Estimates, from a fitted model

Columns: ML-estimated bandgap [electron volts]; ML-estimated ΔH_f [eV/atom]
sodium aluminum selenide NaAl3Se5 = 3.52, -1.2
Cs2Te14Al6Ge3 [P-3m1] = 1.46, -0.58
GaAs0.81Bi0.19 = 0.52, -0.32
Cu0.5Ni0.5O = 1.72, -1.0
rubidium boride RbB15 = 0.87, -0.11
RbTm0.1Ca0.9I0.6Br2.4 = 5.53, -2.2
NaBaH2.95F0.05 = 3.93, -0.55
InSSeTl = 1.76, -0.60